Output of a DFT surrogate for possibly hypothetical materials

Q: What does ML-r2SCAN, quasi-harmonic to first order give for Sc₂ZnO [Pccn, #56]?
A: The αV/3 at 300 K (r2SCAN) is 12 ppm/°C.

Task: estimate the ML-r2SCAN+rVV10, quasi-harmonic to first order result for Rb₂ScSnSbSe₆ [P2, #3].
Answer: αV/3 at 300 K (r2SCAN) 18 ppm/°C